Q: What does an ML model of the study of adsorption in HSE06 (starting from r2SCAN's structures) give for a (116) slab of magnesium gallium silicide (MgGa7Si2) in I4/mmm?
A: The E_ads of CO (HSE06) is -0.37 eV.

Task: estimate the ML-RPBE result for Ca2BeHg2Cu5Te10 (100) in I-4.
Answer: CO adsorption energy (RPBE) -0.46 eV

Task: estimate the ML model of the study of adsorption in HSE06 (starting from r2SCAN's structures) result for Sc3AsTe2 (01-12) in R-3m.
Answer: E_ads of H2O (HSE06) -1.06 eV

Q: What does ML-BEEF-vdW, on RPBE's structures give for a (001) slab of thorium manganese silicide (ThMn2Si2) in I4/mmm?
A: The E_ads(O) from BEEF-vdW is -2.37 eV.

Q: What does an ML model of the study of adsorption in HSE06+D4 (starting from r2SCAN's structures) give for the (1-10) surface of K8Pb2O7(O2) in P1?
A: The E_ads(F) from HSE06+D4 is -0.14 eV.

Q: What does ML-RPBE give for intermetallic TiNiAg (110) in I4mm?
A: The CO adsorption energy (RPBE) is -1.56 eV.

Q: What does ML-RPBE give for intermetallic Zr2TiZn5 (110) in I4/mmm?
A: The CO adsorption energy (RPBE) is -2.13 eV.

Q: What does ML-RPBE give for B20 MnGe (210)?
A: The CH3 adsorption energy (RPBE) is 0.74 eV.

Q: What does an ML model of the study of adsorption in HSE06 (starting from r2SCAN+rVV10's structures) give for HgCu2SiTe3Se (110) in Cm?
A: The HSE06 adsorption energy of S is 0.14 eV.

Task: estimate the ML-DFT (r2SCAN) result for Al (110) in I41/amd.
Answer: Cl adsorption energy (r2SCAN) -1.53 eV

Q: What does an ML model of the study of adsorption in HSE06+D4 (starting from r2SCAN's structures) give for a (221) slab of platinum boride (Pt5B3) in Cmmm?
A: The E_ads of CO (HSE06+D4) is -1.50 eV.

Q: What does ML-RPBE give for the (011) surface of SrTi2N3 in Immm?
A: The DFT (RPBE) adsorption energy for H* is -0.46 eV.

Task: estimate the ML model of the study of adsorption in HSE06+D4 (starting from r2SCAN's structures) result for SrLiAsO4 (131) in C2.
Answer: E_ads of OH (HSE06+D4) 1.67 eV

Q: What does ML-RPBE give for intermetallic Cu2Pt (010) in Cmcm?
A: The DFT (RPBE) adsorption energy for H* is -0.23 eV.

Q: What does ML-DFT (r2SCAN) give for V4Ge2CN (10-10) in P-3m1?
A: The S adsorption energy (r2SCAN) is -1.75 eV.

Task: estimate the ML model of the study of adsorption in HSE06 (starting from r2SCAN's structures) result for ScHfY4LaCaAs8 (11-20) in R3m.
Answer: HSE06 adsorption energy of N 0.23 eV

Q: What does ML-DFT (r2SCAN) give for intermetallic EuAg2 (001) in Imma?
A: The O adsorption energy (r2SCAN) is -1.81 eV.

Task: estimate the ML model of the study of adsorption in HSE06+D4 (starting from r2SCAN's structures) result for a (010) slab of chromium aluminum silicide (Cr3AlSi) in Cmcm.
Answer: E_ads of OH (HSE06+D4) -1.05 eV

Q: What does ML-DFT (r2SCAN) give for the (111) surface of TiWB in Cmcm?
A: The OH adsorption energy (r2SCAN) is -1.87 eV.

Q: What does an ML model of the study of adsorption in HSE06+D4 (starting from r2SCAN's structures) give for a (001) slab of lead zirconium oxide (PbZrO3) in I4/m?
A: The E_ads(O) from HSE06+D4 is 2.91 eV.

Task: estimate the ML model of the study of adsorption in HSE06+D4 (starting from r2SCAN's structures) result for Ti6CP2 (20-1) in C2/m.
Answer: E_ads(H) from HSE06+D4 -1.48 eV

Task: estimate the ML-RPBE result for the (111) surface of V6PdGa in Pm-3.
Answer: OH adsorption energy (RPBE) -1.80 eV

Task: estimate the ML-RPBE result for the (103) surface of Y2Tc4Ir6Au3Cl5 in I-4m2.
Answer: DFT (RPBE) adsorption energy for H* -0.35 eV

Q: What does an ML model of the study of adsorption in HSE06+D4 (starting from r2SCAN's structures) give for intermetallic Ba3Mg8In8Au3 (133) in Fmmm?
A: The E_ads of OH (HSE06+D4) is -1.70 eV.